CoRuS4 (P2/m) was studied in ML-r2SCAN+rVV10, where its V/N equals 14.8 Å³ per atom.